Neural-network predictions for materials that may not exist (not calculations).

glassy Si0.79Ca0.14P0.07Ox was studied in ML-r²SCAN+rVV10 (remark: a learned potential made the glass), where its Young's modulus of elasticity equals 63 GPa. glassy Al0.94Ta0.06Ox was studied in ML-r²SCAN+rVV10 (remark: a learned potential made the glass), where its Young's modulus of elasticity equals 161 GPa. Within ML-r²SCAN, amorphous Mo34Fe29B23W14 (remark: a learned potential made the glass; the modulus is about 15% above a fully relaxed glass's) is found to have a Young's modulus of elasticity of 207 GPa. glassy boron aluminum oxynitride (B0.62Al0.38O1.091N0.273) was studied in ML-r²SCAN+rVV10 (remark: a learned potential made the glass), where its Young's modulus of elasticity equals 91 GPa.